These calculated values have been blurred a little, so none is exact

Within approximate HSE06, the 1NN complex of Al occupying one Hf site with substitutional Y on the Hf site in HfO2 [Pca21] (remark: the host may rearrange around Al_Hf–Y_Hf(+1)) is found to have a transition level above valence band (+1/0) of 0.56 eV. The F-on-O substitution directly beside an empty O lattice site in α-Al2O3 was studied in approximate HSE06 (remark: F_O–v_O(-2) has rearranged away from the named sites), where its -1/-2 level relative to the VBM equals 7.72 eV. An Y atom occupying a La site paired with the O vacancy in hexagonal La2O3 [P-3m1] was studied in approximate HSE06, where its CBM-referenced depth of ε(+2/+1) equals 0.96 eV. Ca on Ga's site next to Sc on Ga's site in wurtzite GaN was studied in approximate HSE06, where its 0/-1 ionization level above the VBM equals 0.85 eV. Within approximate r2SCAN, the +2 state of W on interstitial sites in ZrSiO4 [I41/amd] (zircon-type, unpaired electrons: 2) (remark: If the spin changes on the way, to 0 unpaired electrons, the barrier in r2SCAN could be as low as 0.99 eV; If the spin changes on the way, to 0 unpaired electrons, the barrier in HSE06 could be as low as 1.05 eV) is found to have a migration enthalpy (along [0 0 1]) of 1.21 eV. Within approximate HSE06, a complex of a C_O substitution and a F_i interstitial in monoclinic ZrO2 [P21/c] (remark: C_O–F_i(+4) can rearrange into a lower defect; C_O–F_i can rearrange into a lower defect; F_i can rearrange into a lower defect) is found to have a binding energy (positive if they attract) (C_O(+5) + F_i(-1) → C_O–F_i(+4)) of 2.61 eV. Within approximate HSE06, Nb on Ti's site next to interstitial H in rutile TiO2 (remark: sensitive to the host's soft mode) is found to have a binding energy evaluated at the host's own trapped electron's level of 0.2 eV. Within approximate HSE06, W on the Hf site next to an O interstitial in HfZrO4 [Pc] (an ordered alloy) is found to have a transition level above valence band (-1/-2) of 4.41 eV. Within approximate HSE06, substitutional P on the Si site and P occupying one Si site side by side in low quartz (SiO2) (remark: the host may rearrange around P_Si–P_Si(0)) is found to have a defect-pair binding energy for P_Si(-1) + P_Si(+1) → P_Si–P_Si(0) of 2.33 eV. Within approximate HSE06, a vacant Se site next to an empty Se lattice site in zinc-blende ZnSe [F-43m] is found to have an energy released by the reaction v_Se(+2) + v_Se(+2) → v_Se–v_Se(+4) of -1.81 eV. Within approximate HSE06, a B_Si substitution next to substitutional carbon on the silicon sublattice in β-Si3N4 is found to have a defect-pair binding energy for B_Si(-1) + C_Si(-2) → B_Si–C_Si(-3) of -0.53 eV. A nearest-neighbor pair of a V_O vacancy and Mg substituting for Sc in cubic Sc2O3 was studied in approximate HSE06 (remark: at or just beyond a band edge in HSE06), where its thermodynamic -1/-2 level above the valence band equals 5.61 eV. The Ga vacancy and a vacant As site side by side in CuAu-type InGaAs2 (an ordered alloy) was studied in approximate HSE06 (remark: v_Ga can rearrange into a lower defect), where its binding energy (positive if they attract) (between neutral defects) equals 2.42 eV. Within approximate r2SCAN, vacancy-mediated Cl diffusion in CdTe [F-43m] (zinc-blende, on Te's site, paired with a vacancy of Te, charge +1) (remark: The lowest form's or the saddle's largest moves, in the smaller cell and then in HSE06, add up to over 0.8 Å, so HSE06's value is less sure) is found to have a rate-limiting migration barrier (in all three dimensions) of 1.25 eV. Within approximate HSE06, the nearest-neighbour configuration of the Ge_Si substitutional defect and a single Cl interstitial in diamond cubic Si (remark: at or just beyond a band edge in HSE06) is found to have a 0/-1 level relative to the VBM of 1.09 eV. Within approximate r2SCAN, vacancy-mediated Cl_O (V_O partner) carrying total charge +3 in GeO2 [P3121] (α-quartz) (remark: The guest and the vacancy have formal charges of one sign, so they may repel, and be kept together only by the definition) is found to have a diffusion barrier (along [0 0 1]) of 2.21 eV. A nearest-neighbor pair of Mg on the Ga site and Be substituting for Ga in β-Ga2O3 was studied in approximate HSE06 (remark: the host may rearrange around Be_Ga–Mg_Ga(+1)), where its fixed-charge binding energy for Be_Ga(+1) + Mg_Ga(0) → Be_Ga–Mg_Ga(+1) equals 0.28 eV. Within approximate HSE06, Cl on S's site next to Ti on Mo's site in bulk 2H-MoS2 is found to have a binding energy for E_F pinned at the conduction band's bottom of 0.66 eV. Within approximate HSE06, the first-neighbour pair formed by substitutional O on the N site and Si occupying one Al site in wurtzite AlN is found to have a binding energy (positive if they attract) (Fermi level at mid-gap) of -1.31 eV. Within approximate HSE06, an extra, interstitial H atom beside C in place of one O atom in bixbyite In2O3 (remark: the host may rearrange around C_O–H_i(+5); C_O–H_i(+5) may not be converged; the host may rearrange around C_O–H_i(+3)) is found to have a (+5/+3) level measured from the valence band maximum of 1.87 eV. Within approximate r2SCAN, C_i^-2 in rhombohedral YOF (remark: At the highest saddle the closed shell isn't the lowest electronic state) is found to have a migration barrier (within the (0 0 1) plane) of 2.76 eV. Within approximate HSE06, an interstitial H atom adjacent to Ga on the Sn sublattice in alpha-SnO is found to have a binding energy (positive if they attract) (Fermi level at the valence band's top) of 1.2 eV. A vacancy left by a missing O atom and the Cl-on-O substitution on neighbouring sites in B4 ZnO was studied in approximate HSE06, where its binding energy (positive if they attract) (between neutral defects) equals -0.19 eV. A complex of a V_Si vacancy and a vacant Si site in 4H-SiC was studied in approximate HSE06 (remark: v_Si–v_Si(-1) can rearrange into a lower defect; the host may rearrange around v_Si–v_Si(-1); v_Si can rearrange into a lower defect), where its charge-conserving binding energy for v_Si(-1) + v_Si(0) → v_Si–v_Si(-1) equals -0.39 eV. Within approximate HSE06, N on O's site next to a vacancy of Ga in crystalline InGaZnO4, with Ga and Zn ordered in rows (remark: the host may rearrange around N_O–v_Ga(0); the host may rearrange around v_Ga(0); v_Ga can rearrange into a lower defect) is found to have a binding energy with pair and constituents neutral of 3.54 eV. Vanadium diffusing interstitially in hexagonal WS<sub>2</sub> [P6<sub>3</sub>/mmc, no. 194] (bulk 2H, q=+2, unpaired electrons: 3) was studied in approximate r2SCAN (remark: r2SCAN's barrier changed by -0.15 eV from the smaller supercell to the larger, so it may not be converged in the cell's size), where its ΔE<sub>m</sub> for migration in the (0 0 1) plane equals 1.26 eV. Within approximate HSE06, a nearest-neighbor pair of a H interstitial and a vacant Be site in wurtzite BeO is found to have a 0/-1 transition level relative to the CBM (downward) of 7.81 eV. Interstitial H diffusion in ZnS [F-43m] (zinc-blende, charge -1) was studied in approximate r2SCAN, where its activation energy for migration (in all three dimensions) equals 0.68 eV. Iron replacing a titanium atom in tetragonal SrTiO3 was studied in approximate HSE06 (remark: sensitive to the host's soft mode; the perfect host can distort, which the reference lacks), where its -1/-2 level, VBM-referenced equals 3.04 eV.